A fitted model's guesses for real and hypothetical materials:

At the ML-r2SCAN meta-GGA level, Ni2NbSb (space group P63/mmc) shows a Young's modulus E of 174 GPa.
According to ML-r2SCAN meta-GGA, Fe5Hg5Ir4PtAu4 (space group R3) has a Young's modulus E of 83 GPa.
At the ML-r2SCAN meta-GGA level, Y₂Zr₂Cu (space group Cmmm) shows a Young's modulus E of 80 GPa.
According to ML-r2SCAN meta-GGA, Hf8Ge2Co7 (space group P-3m1) has a Young's modulus E of 192 GPa.
According to ML-r2SCAN meta-GGA, Nd₆VSi₂ (space group P-62m) has a Young's modulus E of 64 GPa.
According to ML-r2SCAN+U, La₂MgVO₆ (space group P2₁/c) has a Young's modulus E of 208 GPa.
At the ML-r2SCAN+U level, MgSn₂CoO₆ (space group R3) shows a Young's modulus E of 193 GPa.
According to ML-r2SCAN meta-GGA, Ag₃ZnIn (space group P2₁/m) has a Young's modulus E of 63 GPa.